Surrogate-model predictions for real and hypothetical materials (not first-principles results):

* GaAsSb (Sb content 75%)/AlGaAs (Al content 37.5%) heterojunction on AlAs(001): ML-HSE06 + spin-orbit coupling (remark: this method failed a lab check) conduction band offset of Al0.375Ga0.625As with respect to GaAs0.25Sb0.75 0.07 eV
* InP/In0.3125Al0.375Ga0.3125As on InP(001): ML-HSE06 + spin-orbit coupling (remark: this method failed a lab check) conduction band offset of In0.3125Al0.375Ga0.3125As with respect to InP 0.11 eV
* GaAsSb (Sb content 25%)/AlGaAs (Al content 75%) heterojunction on GaP0.5625Sb0.4375(110): ML-HSE06 + spin-orbit coupling (remark: this method failed a lab check) conduction band offset of Al0.75Ga0.25As with respect to GaAs0.75Sb0.25 0.35 eV
* AlGaN (Al content 18.75%)/InAlN (In content 18.75%) heterojunction on AlN(0001): ML-HSE06 + spin-orbit coupling (remark: this method failed a lab check) conduction band offset of In0.1875Al0.8125N with respect to Al0.1875Ga0.8125N -0.01 eV
* InAsP (P content 18.75%)/Hg0.125Cd0.3125Mg0.5625Se heterojunction on InAs(110): ML-HSE06 + spin-orbit coupling (remark: this method failed a lab check) conduction band offset of Hg0.125Cd0.3125Mg0.5625Se with respect to InAs0.8125P0.1875 0.57 eV
* In0.1875Ga0.8125As0.6875Sb0.3125/InP heterojunction on InP(001): ML-HSE06 + spin-orbit coupling (remark: this method failed a lab check) conduction band offset of InP with respect to In0.1875Ga0.8125As0.6875Sb0.3125 0.08 eV
* Ge/MgS0.9375Se0.0625 on Al0.5625Ga0.4375As(001): ML-HSE06 + spin-orbit coupling (remark: this method failed a lab check) conduction band offset of MgS0.9375Se0.0625 with respect to Ge 0.50 eV
* SiGe (Ge content 9.375%)/SiGe (Ge content 3.125%) heterojunction on Ge(110): ML-HSE06 + spin-orbit coupling (remark: this method failed a lab check) conduction band offset of Si0.96875Ge0.03125 with respect to Si0.90625Ge0.09375 -0.03 eV
* In0.125Ga0.875As/CdS0.8125Se0.1875 on In0.0625Al0.9375Sb(001): ML-HSE06 + spin-orbit coupling (remark: this method failed a lab check) conduction band offset of CdS0.8125Se0.1875 with respect to In0.125Ga0.875As 0.29 eV
* AlGaP (Al content 81.25%)/GaP heterojunction on GaAs(001): ML-HSE06 + spin-orbit coupling (remark: this method failed a lab check) conduction band offset of GaP with respect to Al0.8125Ga0.1875P 0.24 eV
* AlGaAs (Al content 12.5%)/ZnSeTe (Te content 31.25%) heterojunction on GaAs(001): ML-HSE06 + spin-orbit coupling (remark: this method failed a lab check) conduction band offset of ZnSe0.6875Te0.3125 with respect to Al0.125Ga0.875As 0.13 eV
* AlGaN (Al content 87.5%)/InAlN (In content 25%) heterojunction on AlN(0001): ML-HSE06 + spin-orbit coupling (remark: this method failed a lab check) conduction band offset of In0.25Al0.75N with respect to Al0.875Ga0.125N -1.24 eV